Estimates for ideal, clean interfaces

Calculations on ScAlO₃(100) on top of SrGd₂O₄(001) with estimated r2SCAN+rVV10 yield a work of separation of 1.77 J/m².
Calculations on a film of Hf(0001) on FeB-type TiB(101) with estimated r2SCAN+rVV10 (remark: this method has passed no lab check, and failed one on pairs that react) yield a work of separation of 4.84 J/m².
With estimated r2SCAN+rVV10, we obtain for YH₂(111) on top of YSb(100) a work of separation of 1.27 J/m².
With estimated r2SCAN+rVV10, we obtain for IrGe(001) on top of Cu₂HgSiTe₄(110) (remark: this method failed a lab check: work of separation) a work of separation of 1.29 J/m².
With estimated r2SCAN+rVV10, we obtain for NbAs(001) on top of Pd(110) a work of separation of 4.53 J/m².
With estimated r2SCAN+rVV10, we obtain for a film of Ce(111) on B-type pentoxide-type Nb₂O₅(110) (remark: this method failed a lab check: a work of adhesion's change between two substrates) a work of separation of 2.66 J/m².
Calculations on AlB₂(0001) on top of MgCl₂(0001) with estimated r2SCAN+rVV10 (remark: this method failed a lab check: work of separation) yield a work of separation of 0.27 J/m².
Calculations on TiAl(001) on top of Sr₃As₄(110) with estimated r2SCAN+rVV10 (remark: this method failed a lab check: work of separation) yield a work of separation of 2.58 J/m².
Calculations on Sb₂Te(0001) on top of Ag₄SiO₄(101) with estimated r2SCAN+rVV10 (remark: this method failed a lab check: work of separation) yield a work of separation of 0.95 J/m².
Calculations on trigonal La₂O₃(0001) on top of hexagonal MoTe₂(0001) with estimated r2SCAN+rVV10 yield a work of separation of 0.4 J/m².
With estimated r2SCAN+rVV10, we obtain for Fm-3m LaSb(100) on P63/mmc MoS2(0001) (remark: this method failed a lab check: work of separation) a work of separation of 0.42 J/m².
With estimated r2SCAN+rVV10, we obtain for NiSi(001) on top of SrBiO₃(010) (remark: this method failed a lab check: work of separation) a work of separation of 3.24 J/m².
Calculations on PdCoO₂(01-12) on top of InN(11-20) with estimated r2SCAN+rVV10 (remark: this method failed a lab check: work of separation) yield a work of separation of 1.73 J/m².
With estimated r2SCAN+rVV10, we obtain for Mo₃Ge(110) on top of AgInSe₂(110) (remark: this method failed a lab check: work of separation) a work of separation of 2.56 J/m².
With estimated r2SCAN+rVV10, we obtain for InTe(111) on top of SrGa₂Te₄(010) (remark: this method failed a lab check: work of separation) a work of separation of 0.53 J/m².
Calculations on Pm-3m VIr3(100) on P-3m1 TiTe2(0001) with estimated r2SCAN+rVV10 yield a work of separation of 2.1 J/m².
With estimated r2SCAN+rVV10, we obtain for Mg(0001) on top of AlInAs₂(100) [zincblende (110)] (remark: this method failed a lab check: work of separation) a work of separation of 1.04 J/m².
With estimated r2SCAN+rVV10, we obtain for ScPO₄(110) on top of KCl(100) a work of separation of 0.24 J/m².
Calculations on P₂O₅(100) on top of ScF₃(110) with estimated r2SCAN+rVV10 yield a work of separation of 0.47 J/m².
With estimated r2SCAN+rVV10, we obtain for RuO₂(110) on top of Y₄C₅(110) a work of separation of 3.19 J/m².
Calculations on V₂C(010) on top of Ca₃BiN(110) with estimated r2SCAN+rVV10 (remark: this method failed a lab check: work of separation) yield a work of separation of 1.55 J/m².
With estimated r2SCAN+rVV10, we obtain for TiB(101) on top of VTc(110) a work of separation of 4.72 J/m².
With estimated r2SCAN+rVV10, we obtain for Pt(100) on top of W₂B(211) a work of separation of 5.37 J/m².
Calculations on Fddd Ag2SeO4(011) on Fm-3m LiI(110) with estimated r2SCAN+rVV10 yield a work of separation of 0.94 J/m².